Estimates, from a fitted model

Columns: ML-estimated compression modulus [GPa]; ML-estimated nanoindentation hardness [gigapascals]; ML-estimated thermal conductivity [W/(cm K)]; ML-estimated θ_D [kelvin]
GaSmO3 (space group R-3c), 183 9.8 0.058 510
Ge8Bi2Te8S3, 34.5 1.10 0.0064 180
calcium carbide Ca7C3, 37.7 2.21 0.08 310
SePt3, 155 2.66 0.08 190
Si2SnPb2O8, 79 4.67 0.017 350
Na2MnC5S6O (space group Cc), 18.1 1.53 0.018 230
CuRu intermetallic, 210 2.43 0.48 390
calcium erbium oxide CaEr2O4, 124 7.2 0.023 410
rubidium barium oxide Rb2BaO2, 33.5 1.45 0.013 200
ytterbium barium aluminum oxide Yb2BaAl2O7, 141 11.1 0.037 460
S3Li2O10 (space group Pnma), 24.0 2.07 0.022 380
perovskite TbGaO3, 189 11.1 0.057 520
beryllium nickel oxide Be17Ni12O29, 185 10.7 0.14 780
GaAs3 (space group Im-3), 56 4.07 0.050 280
Mg0.8Ru0.2 intermetallic, 62 2.79 0.20 350
cesium thallium oxide Cs0.96Tl0.04O3, 16.6 1.25 0.008 150